{"formula": "Mo(PO4)2", "sg": "#164", "xc": "ML-r²SCAN, quasi-harmonic to first order", "α_V/3 at 300 K (r2SCAN) [×10⁻⁶ K⁻¹]": 13.4}
{"formula": "ScHf2Zr", "sg": "#160", "xc": "ML-r2SCAN meta-GGA", "ΔE_f [eV per atom]": 0.05}
{"formula": "TiZn3FeOs8W3", "sg": "#6", "xc": "ML-r2SCAN meta-GGA", "ΔE_f [eV per atom]": -0.08}
{"formula": "PtSn contact to GaN(10-10)", "xc": "ML-r2SCAN meta-GGA", "specific interfacial energy [J m-2]": 1.69}
{"formula": "Mn8Fe3N2", "sg": "#164", "xc": "ML-r2SCAN meta-GGA", "bulk modulus [GPa]": 111}
{"formula": "NiWSe4", "sg": "#2", "case": "Ni-on-W antisite defect", "xc": "ML-HSE06 hybrid DFT", "remark": "further charges may be stable", "acceptor ionization energy (0/-) [eV]": 0.56}
{"formula": "potassium bromate", "sg": "#198", "xc": "ML-r2SCAN meta-GGA", "remark": "without LO-TO splitting", "highest optical phonon frequency at Γ [cm^-1]": 826}
{"formula": "hafnium(IV) sulfide", "sg": "#164", "case": "La atom occupying a Hf lattice site", "xc": "ML-HSE06 hybrid DFT", "remark": "further charges may be stable", "transition level ε(+/0) measured from the VBM [eV]": 0.04}
{"formula": "amorphous W15Te85", "xc": "ML-r²SCAN+rVV10", "remark": "a learned potential made the glass", "energy of formation ΔE_f [eV per atom]": 0.03}
{"formula": "SrCo2Zn", "sg": "#166", "xc": "ML-r2SCAN meta-GGA", "ΔE_f [eV per atom]": 0.00}
{"formula": "amorphous Ti0.8B0.2O1.38N0.35 on Ga2AsP", "xc": "ML-r²SCAN with hybrid band edges", "remark": "a learned potential made the glass; this method failed a lab check", "electron barrier height [eV]": 0.12}
{"formula": "La3In5O12", "sg": "#230", "xc": "ML-HSE06+D3", "remark": "without LO-TO splitting", "highest optical phonon frequency at Γ [cm^-1]": 660}
{"formula": "C3H8O6P2Zn", "sg": "#14", "case": "La atom occupying an O lattice site, in the growth that favours it most", "xc": "ML-r²SCAN with HSE06 band edges", "remark": "further charges may be stable", "ΔH_f (E_F = E_VBM + E_g/2) [eV]": 5.15}
{"formula": "largely disordered La3Ni/a-Al2O3 gate stack", "xc": "ML-r2SCAN meta-GGA", "remark": "a learned potential made the glass", "work of separation with slabs frozen at the interface geometry [J m-2]": 3.69}
{"formula": "AgMnInTe3", "sg": "P213", "case": "Ag migration by the vacancy mechanism, charge: 1, path: the easiest", "xc": "ML-r²SCAN+rVV10 on a learned potential's paths", "barrier height for migration [eV]": 0.62}
{"formula": "LaAc3Fe4O12", "sg": "#229", "xc": "ML-HSE06 hybrid DFT", "predicted E_g [eV]": 3.46}
{"formula": "Li11Nb4O16", "sg": "Cm", "xc": "ML-HSE06 hybrid DFT", "ΔE_f [eV per atom]": -2.40}
{"formula": "In3Sb5O12", "sg": "I-43m", "case": "(310) surface, from the bulk band edges", "xc": "ML-HSE06 hybrid DFT", "ionization potential (IP) [eV]": 6.56}
{"formula": "Ca2(HF2)(PF6)F2", "sg": "#2", "xc": "ML-r²SCAN+rVV10", "remark": "without LO-TO splitting", "highest optical phonon frequency at Γ [cm^-1]": 2584}
{"formula": "GeTiO4", "sg": "#88", "case": "Ge_Ti + Ti_Ge antisite pair, charge: 0", "xc": "ML-r2SCAN meta-GGA", "antisite pair formation energy (nearby sites) [eV]": 0.30}
{"formula": "CaRuGe", "sg": "P4/nmm", "xc": "ML-r2SCAN meta-GGA", "plasma frequency ω_p [eV]": 1.82}
{"formula": "VCoSi contact to F-terminated diamond(100)", "xc": "ML-r2SCAN meta-GGA", "specific interfacial energy [J m-2]": -1.52}
{"formula": "Ag2NiF4", "sg": "#74", "case": "(211) surface plane", "xc": "ML-r²SCAN+U", "E_surf [J m-2]": 0.60}
{"formula": "Be solute in Ti at 800 K", "xc": "ML-r2SCAN meta-GGA", "GB segregation free energy [eV]": -0.38}